| Formula | Theory | Remark | Hole barrier from the first layer into the second [eV] |
|---|---|---|---|
| YScO3/BaSn0.25Ti0.75O3 on KTaO3(001) | an ML model of a dielectric-dependent hybrid+SOC | this method failed a lab check | 0.0 |
| β-Al$_{0.5}$Ga$_{1.5}$O$_3$–β-Al$_{1.5}$In$_{0.5}$O$_3$ heterointerface on β-Al$_{0.5}$Ga$_{1.5}$O$_3$($\bar{2}$01) | an ML model of a dielectric-dependent hybrid+SOC | this method failed a lab check | 0.0 |
| LaGaO$_3$–AgTa$_{0.25}$Nb$_{0.75}$O$_3$ heterointerface on LaScO$_3$(001) | an ML model of a dielectric-dependent hybrid+SOC | this method failed a lab check | -0.7 |
| β-Al$_{0.75}$Ga$_{1.25}$O$_3$–β-Al$_{0.75}$In$_{0.5}$Ga$_{0.75}$O$_3$ heterointerface on β-In$_{0.25}$Ga$_{1.75}$O$_3$(010) | an ML model of a dielectric-dependent hybrid+SOC | this method failed a lab check | 0.0 |
| Sr$_{0.5}$Pb$_{0.5}$Hf$_{0.25}$Ge$_{0.75}$O$_3$–LaLu$_{0.75}$In$_{0.25}$O$_3$ heterointerface on Sr$_{0.5}$Pb$_{0.5}$Hf$_{0.25}$Ge$_{0.75}$O$_3$(001) | an ML model of a dielectric-dependent hybrid+SOC | this method failed a lab check | 0.1 |
| BiAl0.25Lu0.75O3/LaScO3 on SrTiO3(001) | an ML model of a dielectric-dependent hybrid+SOC | this method failed a lab check | 1.0 |
| SrSn$_{0.5}$Ti$_{0.5}$O$_3$–YLuO$_3$ heterointerface on SrTiO$_3$(001) | an ML model of a dielectric-dependent hybrid+SOC | this method failed a lab check | -0.8 |
| β-In$_{0.25}$Ga$_{1.75}$O$_3$–β-Al$_{0.25}$In$_{0.25}$Ga$_{1.5}$O$_3$ heterointerface on β-Al$_{0.25}$Ga$_{1.75}$O$_3$($\bar{2}$01) | an ML model of a dielectric-dependent hybrid+SOC | this method failed a lab check | 0.0 |
| KTa$_{0.75}$Nb$_{0.25}$O$_3$–KSbO$_3$ heterointerface on Ba$_{0.5}$Pb$_{0.5}$TiO$_3$(001) | an ML model of a dielectric-dependent hybrid+SOC | this method failed a lab check | 0.2 |
| K0.5Ag0.5TaO3/SrHf0.75Sn0.25O3 on LaInO3(001) | an ML model of a dielectric-dependent hybrid+SOC | this method failed a lab check | 0.7 |
| β-Al$_{1.25}$In$_{0.25}$Ga$_{0.5}$O$_3$–β-Al$_{1.5}$In$_{0.5}$O$_3$ heterointerface on β-Al$_{0.5}$Ga$_{1.5}$O$_3$(001) | an ML model of a dielectric-dependent hybrid+SOC | this method failed a lab check | 0.0 |
| β-In$_{0.25}$Ga$_{1.75}$O$_3$–β-AlGaO$_3$ heterointerface on β-Al$_{0.25}$Ga$_{1.75}$O$_3$(001) | an ML model of a dielectric-dependent hybrid+SOC | this method failed a lab check | 0.1 |